# Approximate values from a learned model for possibly hypothetical materials (not first-principles results)

amorphous SiO2/HfO2 with an oxide layer of 50% Na and 50% Nb by ML-r²SCAN (remark: a learned potential made the glass; this method failed a lab check; the HfO2 is largely crystalline) -> threshold-voltage change (ΔV<sub>TH</sub>) -1.029 V
amorphous SiO2/HfO2 with an oxide layer of 50% Ga and 50% La, at 3.6×10¹⁴ cations/cm² by ML-r²SCAN (remark: a learned potential made the glass; this method failed a lab check; the HfO2 is largely crystalline) -> threshold-voltage change (ΔV<sub>TH</sub>) -0.357 V